A fitted model's guesses for possibly hypothetical materials.

When Zn0.375Cd0.625Se/In0.4375Ga0.5625P (substrate: InP(110)) is calculated with ML-HSE06 + SOC, the predicted bandgap of the second layer is 1.14 eV. We ran ML-r2SCAN on rhombohedral Li2AgGa2 in R-3m and found that its average interband ε₂ between 800 and 2500 nm is 17.6.